Ca$_3$Eu$_2$Ti$_6$Ga$_{12}$ (I4/mmm, #139) by ML-PBEsol => estimated band gap 0.00 eV
YCo$_2$In (P4/mmm, #123) by ML-r2SCAN => estimated band gap 0.00 eV
Ga$_2$Al$_2$Sn (P6$_3$/mmc, #194) by ML-r2SCAN => estimated band gap 0.00 eV
C14H16CoN6O4S2 (P-1) by ML-r2SCAN+rVV10 => estimated band gap 1.48 eV